The following values are all machine-learning estimates of the named functional's results, rather than calculations or measurements. Some random noise has been added.

Method: ML-r²SCAN; property: work of adhesion (energy per area to part the interface into relaxed surfaces, leaving the impurity where the energy is lower); structure: Ag(111) bonded to B-type pentoxide-structured Ta₂O₅(100) with 6.6e14 atoms/cm² of boron in between (remark: not checked against measurements); value: 0.97 J/m^2.
The table lists the ML-r2SCAN+rVV10 work of separation for an overlayer of Cu(111) on anti-rutile-structured Ti₂N(111) with fluorine at 3/4 monolayer coverage at the buried interface (remark: this method has passed no lab check, and failed one on pairs that react) as about 0.56 J/m^2.
The work of separation after relaxation for the interface between La(001) and B-terminated aluminium diboride-structured TiB₂(0001) containing 5.3 atoms of titanium per square nanometre (remark: not checked against measurements), according to ML-r²SCAN, is 3.3 J/m^2.
Property: work of separation (relaxed separated slabs minus the joined interface, per unit area, with the impurity on its preferred side); system: the Co(0001)/delafossite-structured PdCoO₂(01-12) boundary decorated with 8.7e14 atoms/cm² of carbon (remark: this method has passed no lab check, and failed one on pairs that react); ML-r2SCAN+rVV10 value: 1.7 J/m^2.
For litharge-structured SnO(001) coated with Cd(0001), with 8.7e14 atoms/cm² of hydrogen at the boundary (remark: not checked against measurements), ML-r²SCAN gives the relaxed separation work as about 0.06 J/m^2.
Estimated work of separation after relaxation for the interface between Pt(001) and scheelite-structured SrMoO₄(112) containing a sheet density of 3.7e14 fluorine atoms per cm² (remark: this method failed a lab check: a work of adhesion's change between two substrates) (ML-r2SCAN+rVV10): 1.13 J/m^2.
For the Mo(110)/matlockite-structured LaOCl(001) junction incorporating fluorine at an areal density of 9.5 nm^-2 (remark: not checked against measurements), ML-r²SCAN gives the relaxed work of separation (cost per unit area of detaching the film, with the impurity on the more favourable face) as 0.2 J/m^2.
Property: interfacial work of separation; system: the Ni(111)/spinel-structured MgGa₂O₄(001) interface with aluminum at a dose of 9.4e14 cm^-2 (remark: this method failed a lab check: a work of adhesion's change between two substrates); ML-r2SCAN+rVV10 value: 2.1 J/m^2.
Note on Ag(111) in contact with delafossite-structured PdCoO₂(01-12) across an interface containing sulfur at an areal density of 9.3 nm^-2 (remark: not checked against measurements): relaxed film-substrate work of separation with ML-r²SCAN is 0.8 J/m^2.
Result for the Cu(001)/C-terminated tungsten carbide-structured WC(0001) stack with a sheet density of 9.8e14 nitrogen atoms per cm² between the layers (remark: this method has passed no lab check, and failed one on pairs that react), ML-r2SCAN+rVV10 level, work of separation (relaxed, with the impurity staying on whichever surface gives the lower energy): about 2.7 J/m^2.
The short answer is that the ML-r2SCAN+rVV10 work of separation after relaxation for TiAl(101) on HfO₂(110) (polar orthorhombic hafnia type) with chlorine at a coverage of 2/3 ML where the two meet (remark: this method failed a lab check: a work of adhesion's change between two substrates) is 0.8 J/m^2.
According to ML-r2SCAN+rVV10, the relaxed work of separation (impurity left on the energetically preferred surface) for Cu(111) deposited over fluorine at 1/3 monolayer coverage on β-YF3-structured YF₃(010) (remark: this method failed a lab check: a work of adhesion's change between two substrates) equals 0.88 J/m^2.
Next is a film of Co(0001) on molybdenum disilicide-structured MoSi₂(001) with 13.0 atoms/nm² of fluorine at the interface (remark: not checked against measurements), where ML-r²SCAN puts the relaxed interfacial work of separation at about 0.0 J/m^2.
Using ML-r²SCAN, we find that the work of separation after relaxation for Cr(110) in contact with rock salt-structured ZrN(110) across an interface containing 6.8 carbon atoms per square nanometre (remark: not checked against measurements) is 3.9 J/m^2.
For ZrO₂(110) (polar orthorhombic hafnia type) coated with Pd(001), with 1.1e15 fluorine atoms per square centimetre at the boundary (remark: not checked against measurements), the impurity-modified work of separation expected from ML-r²SCAN is 1.4 J/m^2.
For the relaxed work of separation of Mo(110)/Co-terminated FeSi-structured CoSi(111) with an amount of chlorine equivalent to 2/3 ML between film and substrate (remark: this method has passed no lab check, and failed one on pairs that react), ML-r2SCAN+rVV10 yields 0.6 J/m^2.
The ML-r²SCAN number for the relaxed work of separation (impurity left on the energetically preferred surface) of Au(111) deposited over an amount of magnesium equivalent to 0.20 ML on rock salt-structured HfN(110) (remark: not checked against measurements) is about 2.66 J/m^2.
